Surrogate-model predictions

cubic Y3Al5O12 (100) covered by cubic YSb (100) / ML-estimated r2SCAN+rVV10 (remark: this method failed a lab check: work of separation) / interface separation energy 1.06 J/m²
kesterite Cu2ZnSnS4 (100) covered by cubic YIr2 (100) / ML-estimated r2SCAN+rVV10 (remark: this method failed a lab check: work of separation) / interface separation energy 2.74 J/m²
fcc Rh (110) covered by orthorhombic Hf3AlN (001) / ML-estimated r2SCAN+rVV10 / interface separation energy 5.16 J/m²
rhombohedral TlErS2 (0001) covered by tetragonal NbTe4 (100) / ML-estimated r2SCAN+rVV10 (remark: this method failed a lab check: work of separation) / interface separation energy 0.23 J/m²
tetragonal Bi2O2Te (101) covered by rhombohedral NiS (11-20) / ML-estimated r2SCAN+rVV10 (remark: this method failed a lab check: work of separation) / interface separation energy 0.58 J/m²
cubic SrMg (110) covered by β-Mo2N (001) / ML-estimated r2SCAN+rVV10 / interface separation energy 2.03 J/m²
hexagonal C (0001) covered by δ-Ni2Si (101) / ML-estimated r2SCAN+rVV10 / interface separation energy 0.52 J/m²
orthorhombic Ag3PS4 (100) covered by tetragonal Ag2BaGeS4 (001) / ML-estimated r2SCAN+rVV10 / interface separation energy 0.71 J/m²